# Neural-network predictions for materials that may not exist (not first-principles results)

Within ML-r²SCAN+rVV10, cubic TaN(100) with a monoclinic Ba2ZnO3(001) overlayer (remark: this method failed a lab check) is found to have a work of separation of 1.5 J/m².
amorphous Si45Al41La14 oxide was studied in an ML model of a learned potential, where its density equals 3.1 g/cm³.
Within ML-HSE06 on a learned potential's paths, Ca vacancy diffusion in Ca3BN3 (P63/mmc) (ion charge: 2, path: the easiest) is found to have a migration barrier of 1.0 eV.
Sr3CaHf14O32 (Pbcm) (at 300 K) was studied in ML-r2SCAN, where its isotopically pure lattice thermal conductivity equals 3.0 W/(m K).